{"formula": "orthorhombic RhZrP", "sg": "Pnma, orthorhombic", "xc": "ML-r²SCAN", "ħω_p [eV]": 1.00}
{"formula": "monoclinic Br2S", "sg": "P21, monoclinic", "xc": "ML-r2SCAN and r2SCAN+rVV10", "static dielectric constant": 6.19}
{"formula": "monoclinic PrCa2SbO6", "sg": "P21/c, monoclinic", "case": "temp. 300 K", "xc": "ML-r²SCAN", "κ_L (isotopically pure) [W/mK]": 2.43}
{"formula": "rhombohedral Sn3Cr12Se17S7", "sg": "R3m, rhombohedral", "case": "(11-26) facet", "xc": "ML-r2SCAN+rVV10", "IP [eV]": 5.32}
{"formula": "Pmc21 AlGaN2(100) [wurtzite (11-20)] on Fd-3m Ge(110), fit 2", "xc": "ML-r2SCAN+rVV10", "remark": "this method failed a lab check", "ideal work of separation (W_sep) [J/m²]": 1.62}
{"formula": "tetragonal Ir2NiCr", "sg": "I4/mmm, tetragonal", "case": "(102) facet", "xc": "ML-r²SCAN", "surface energy [J/m²]": 2.67}
{"formula": "orthorhombic CoSc2LiC4", "sg": "Immm, orthorhombic", "case": "(011) facet", "xc": "ML-RPBE", "ΔE_OH* (RPBE) [eV]": -1.44}
{"formula": "CoSi2(110) covered by Pt(111)", "xc": "ML-r2SCAN+rVV10", "remark": "this method failed a lab check", "separation work [J/m²]": 4.46}
{"formula": "tetragonal TlPd2Sm5", "sg": "I4/mcm, tetragonal", "xc": "ML-r2SCAN, quasi-harmonic to first order", "average linear CTE at room temperature (r2SCAN) [ppm/K]": 14.1}
{"formula": "Ca3VN3(100) [Cmcm]/NaHF2(01-12) [R-3m] heterostructure", "xc": "ML-r2SCAN+rVV10 with HSE06 band edges", "VBO (Ca3VN3 relative to NaHF2) [eV]": 6.92}
{"formula": "monolayer SnO on HfN(100)", "xc": "ML-r2SCAN+rVV10", "work of separation without relaxation [J/m²]": 1.18}
{"formula": "Fm-3m CaSe(100) on I-4 ZnGa2Se4(001), fit 2", "xc": "ML-r2SCAN+rVV10 with HSE06 band edges", "VBO (CaSe relative to ZnGa2Se4) [eV]": -0.33}
{"formula": "amorphous As60Hf29Sn11 oxide", "xc": "ML-r²SCAN", "remark": "a learned potential made the glass", "total dielectric constant (electronic + ionic)": 10.4}
{"formula": "orthorhombic In2Sr5Si2", "sg": "Cmce, orthorhombic", "xc": "ML-r²SCAN", "ħω_p [eV]": 2.02}
{"formula": "Cs3K2HgF9", "sg": "P-3m1", "xc": "ML-r²SCAN", "average electron effective mass [m0]": 12.9}
{"formula": "hexagonal Au3W4Mo4Ti4", "sg": "P63mc, hexagonal", "xc": "ML-r2SCAN, quasi-harmonic to first order", "average linear CTE at room temperature (r2SCAN) [ppm/K]": 6.8}
{"formula": "non-crystalline 49.3B2O3–29.9ZrO2–20.9MgO (mol%)", "xc": "ML-r2SCAN with HSE06's shift", "remark": "a learned potential made the glass; this method failed a lab check", "estimated Tauc gap [eV]": 5.85}
{"formula": "monoclinic Cd3AsCl3", "sg": "Pm, monoclinic", "case": "neutral V_Cl, Cl-rich", "xc": "ML-r²SCAN", "E_f [eV]": 2.94}
{"formula": "cubic NiMg6O8", "sg": "Fm-3m, cubic", "case": "(111) facet, from the bulk band edges", "xc": "ML-HSE", "IP [eV]": 6.75}
{"formula": "triclinic MgMnO4", "sg": "P-1, triclinic", "case": "(110) facet", "xc": "ML-r²SCAN", "surface energy [J/m²]": 0.44}
{"formula": "hexagonal InAu2La", "sg": "P63/mmc, hexagonal", "case": "(10-13) facet", "xc": "ML-r²SCAN", "H adsorption energy (r2SCAN) [eV]": -0.35}
{"formula": "monoclinic Hf6H15NO8", "sg": "P21, monoclinic", "xc": "ML-r2SCAN+rVV10", "E_form [eV atom⁻¹]": -1.63}
{"formula": "Ba3Mn2V6O14", "sg": "Pbcn", "case": "(021) surface, from the bulk band edges", "xc": "ML-r2SCAN+U", "IP [eV]": 3.39}
{"formula": "TiO2(110) [P42/mnm]/Ca2Ge(100) [Pnma] heterostructure, coincidence cell 3", "xc": "ML-r2SCAN+rVV10 with HSE06 band edges", "VBO (TiO2 relative to Ca2Ge) [eV]": -3.04}
{"formula": "β-(AlxGa1−x)2O3 (x = 0.75)–β-(AlxGa1−x)2O3 (x = 0.625) heterointerface, pseudomorphic on β-In0.25Ga1.75O3(010)", "xc": "an ML model of a dielectric-dependent hybrid+SOC", "remark": "this method failed a lab check", "CBO (β-Al1.25Ga0.75O3 relative to β-Al1.5Ga0.5O3) [eV]": -0.17}
{"formula": "HgTeS3", "sg": "P31", "case": "interstitial Zn", "xc": "an ML model of the study of a defect (r2SCAN+rVV10, against HSE06's band edges)", "remark": "further charges may be stable", "defect formation enthalpy at mid-gap E_F under the growth conditions most favourable to the defect [eV]": 1.56}
{"formula": "monoclinic Ni6CaBaGe4", "sg": "P21/m, monoclinic", "xc": "ML-r²SCAN", "shear modulus G [GPa]": 35.2}
{"formula": "rhombohedral GaIn2TaS7", "sg": "R32, rhombohedral", "xc": "ML-r2SCAN+rVV10", "remark": "without LO-TO splitting", "highest optical phonon frequency at Γ [1/cm]": 394}
{"formula": "Na2TiOSe2", "sg": "P21/c", "xc": "ML-r²SCAN", "optical dielectric constant": 4.32}
{"formula": "AlP(100) [F-43m]/Te2O5(001) [P21]", "xc": "ML-r2SCAN+rVV10", "remark": "this method failed a lab check", "ideal work of separation (W_sep) [J/m²]": 2.31}
{"formula": "melt-quenched amorphous As-S-Ge-Si (35 at.% S, 3 at.% Ge and 3 at.% Si, balance As)", "xc": "an ML model of a learned potential", "ρ_mass [g/cm3]": 3.53}
{"formula": "monoclinic Sn2AgCa2", "sg": "C2/m, monoclinic", "case": "neutral V_Sn, Sn-rich", "xc": "ML-r²SCAN", "E_f [eV]": 1.74}